Estimated by a model fitted to DFT

N on O's site next to interstitial Co in HfO2 (space group Pca21) was studied in surrogate HSE06, where its binding energy Eb (n-type limit, EF = Ec, isolated defects minus complex) equals -0.02 eV.